Output of a DFT surrogate for materials that may not exist

Calculations on CaAl4ZnO8 (calcium aluminum zinc oxide) [R-3] with ML-r²SCAN shifted to the HSE06 gap yield a RI at 589 nm of 1.70.

Calculations on Sr4Ag4HgBi2S10 [I4_1/amd] with ML-r²SCAN+rVV10 shifted to the HSE06 gap yield a RI at 589 nm of 3.29.

With ML-r²SCAN+rVV10 shifted to the HSE06 gap, we obtain for Cs2AgCl4 (cesium silver chloride) [P4/mmm] a RI at 589 nm of 1.81.

With ML-r²SCAN shifted to the HSE06 gap, we obtain for BaZr(AsO4)2 [C2/m] a RI at 589 nm of 1.75.